Sr6AlCr3Sn2O18 [No. 2] | ML-r2SCAN+U (remark: without LO-TO splitting) | maximum zone-center phonon frequency (no LO-TO splitting) 811 cm⁻¹
NZP-type RbHf2(PO4)3 | ML-r²SCAN (remark: without LO-TO splitting) | maximum zone-center phonon frequency (no LO-TO splitting) 1225 cm⁻¹
La6HfZr15Pb3O47 [No. 40] | ML-PBE0 (remark: without LO-TO splitting) | maximum zone-center phonon frequency (no LO-TO splitting) 742 cm⁻¹
Ra3TaO6 [No. 46] | ML-r²SCAN (remark: without LO-TO splitting) | maximum zone-center phonon frequency (no LO-TO splitting) 712 cm⁻¹
copper(II) tantalate [No. 67] | ML-r2SCAN+U (remark: without LO-TO splitting) | maximum zone-center phonon frequency (no LO-TO splitting) 895 cm⁻¹
Sr2TaBe2Nb3O14 [No. 2] | ML-r²SCAN (remark: without LO-TO splitting) | maximum zone-center phonon frequency (no LO-TO splitting) 980 cm⁻¹
SrGa5 [P6/mmm] | ML-r²SCAN (remark: without LO-TO splitting) | maximum zone-center phonon frequency (no LO-TO splitting) 205 cm⁻¹
MgHBr [No. 29] | ML-r2SCAN+rVV10 (remark: without LO-TO splitting) | maximum zone-center phonon frequency (no LO-TO splitting) 1346 cm⁻¹
Y2Pd2O7 [No. 227] | ML-r²SCAN (remark: without LO-TO splitting) | maximum zone-center phonon frequency (no LO-TO splitting) 656 cm⁻¹
CaTeO4 [P2/c] | ML-HSEsol (remark: without LO-TO splitting) | maximum zone-center phonon frequency (no LO-TO splitting) 817 cm⁻¹
MgCdGeTe4 [No. 62] | ML-r2SCAN+U (remark: without LO-TO splitting) | maximum zone-center phonon frequency (no LO-TO splitting) 261 cm⁻¹
BaNi4O8 [No. 166] | ML-PBEsol+U (remark: without LO-TO splitting) | maximum zone-center phonon frequency (no LO-TO splitting) 640 cm⁻¹
RaAl2S4 [No. 66] | ML-r2SCAN+rVV10 (remark: without LO-TO splitting) | maximum zone-center phonon frequency (no LO-TO splitting) 513 cm⁻¹
Ca3Ga4O9 [Cmm2] | ML-r²SCAN (remark: without LO-TO splitting) | maximum zone-center phonon frequency (no LO-TO splitting) 782 cm⁻¹
NiBiF [No. 31] | ML-r²SCAN (remark: without LO-TO splitting) | maximum zone-center phonon frequency (no LO-TO splitting) 317 cm⁻¹
sodium magnesium phosphate [No. 62] | ML-HSE (remark: without LO-TO splitting) | maximum zone-center phonon frequency (no LO-TO splitting) 1151 cm⁻¹